Neural-network predictions for possibly hypothetical materials:

| Formula | Space group | Method | Remark | Result |
|---|---|---|---|---|
| junction between β-(AlxIn1−x)2O3 (x = 0.75) and β-(InxGa1−x)2O3 (x = 0.25) (substrate: β-Ga2O3(001)) | - | an ML model of a dielectric-dependent hybrid + spin-orbit coupling | this method failed a lab check | VBO (β-Al1.5In0.5O3 − β-In0.5Ga1.5O3) -0.40 eV |
| SrSe(100) [Fm-3m] covered by ZnSe(110) [F-43m], fit 2 | - | ML-r2SCAN+rVV10 with HSE06 band edges | - | VBO (ZnSe − SrSe) -0.18 eV |
| Ba2LuGaO5 | Imma | ML-r2SCAN meta-GGA | - | estimated VBM–CBM gap 3.15 eV |
| Nb2WB2 (201) | P4/mbm | ML-BEEF-vdW, on RPBE's structures | - | BEEF-vdW hydrogen adsorption energy E_ads -0.93 eV |